Q: What does ML-r2SCAN+rVV10 with HSE06 band edges give for a chalcopyrite zinc tin antimonide (110)/tetragonal tellurium dioxide (110) junction?
A: The valence-band offset (ZnSnSb$_2$ minus TeO$_2$) is 2.4 eV.

Task: estimate the ML-DFT (r2SCAN) result for trigonal Ca$_2$TlB$_2$N$_4$Cl (P$\bar{3}$m1).
Answer: electronic part of the relative permittivity at the r²SCAN level 4.2

Task: estimate the ML-r2SCAN with HSE06 band edges result for a $\mathrm{Li_{Ca}}$ center in tetragonal Ca$_2$SiO$_4$ (I4/mmm) (growth conditions giving the lowest defect formation energy) (remark: further charges may be stable).
Answer: formation energy for E$_F$ in the middle of the band gap -0.1 eV

Q: What does ML-r2SCAN+rVV10 give for monolayer MoSi2N4 on IrO2(110)?
A: The rigid work of separation is 0.5 J/m^2.

Task: estimate the ML-r2SCAN+U result for monoclinic CoMn(PO$_4$)$_2$ (P2$_1$/m) (300 K).
Answer: κ$_{lat}$ without phonon-isotope scattering 6 W/m-K

Q: What does ML-DFT (r2SCAN) give for crystalline Ir$_3$Hf deposited on a-HfO$_2$ (remark: a learned potential made the glass)?
A: The unrelaxed work of adhesion is 3.3 J/m^2.

Q: What does ML-DFT (r2SCAN) give for Ti$_3$Pd deposited on a-HfO$_2$ (remark: a learned potential made the glass)?
A: The unrelaxed work of adhesion is 3.7 J/m^2.

Task: estimate the ML-r2SCAN+rVV10 with HSE06 band edges result for a zinc-blende zinc telluride (110)/cubic strontium titanate (110) junction.
Answer: valence-band offset (ZnTe minus SrTiO$_3$) 2.6 eV

Q: What does ML-DFT (r2SCAN) give for the (213) surface of Ru2TiBi (I4/mmm)?
A: The E$_{vac}$ − E$_F$ is 3.9 eV.

Q: What does ML-r2SCAN+rVV10 give for triclinic As$_{17}$H$_{12}$BrFV$_2$O$_2$ (P$\bar{1}$)?
A: The electron effective mass is 3 m_0.

Q: What does ML-r2SCAN+rVV10 give for monoclinic BeAl$_2$ZnAg$_2$Te$_6$ (C2)?
A: The estimated band gap is 1.8 eV.

Task: estimate the ML-r2SCAN+rVV10 with HSE06 band edges result for a $\mathrm{Te_{Sn}}$ center in monoclinic Ca$_5$SnTe$_6$ (C2/m) (remark: further charges may be stable).
Answer: (0/1-) acceptor level above the valence band 1.2 eV

Task: estimate the ML-r2SCAN+rVV10 result for orthorhombic K$_2$PtS$_2$(011) covered by cubic MgPd(100) (remark: this method failed a lab check).
Answer: interfacial work of separation 0.9 J/m^2

Task: estimate the ML-r2SCAN+rVV10 result for amorphous 77.1Ta$_2$O$_5$·13.3Al$_2$O$_3$·9.5HfO$_2$ (remark: a learned potential made the glass).
Answer: density 7.2 g/cm³

Task: estimate the ML-r2SCAN+rVV10 result for single-layer gallium telluride supported on indium(001).
Answer: rigid work of separation 0.3 J/m^2

Q: What does ML-DFT (r2SCAN) give for trigonal ordered Al$_{0.5}$Ga$_{1.5}$Te$_3$(11$\bar{2}$0) (P3$_1$)?
A: The surface energy is 0.3 J/m^2.